| Crystal | Symmetry | Method | Reflectivity at the bottom of the spectral dip [%] |
|---|---|---|---|
| LaIr2Ag4 | P42/mnm | ML-r2SCAN | 51 |